Estimated by a model fitted to DFT

When NiB(010) (Cmcm) deposited on SrHg(100) (Pm-3m) is calculated with surrogate r2SCAN+rVV10, the work of separation W_sep is 2.08 J m-2.